## CuFe5O8 (space group F-43m)
ML-r2SCAN+U results
remark: without LO-TO splitting
highest optical phonon frequency at Γ: 640 cm-1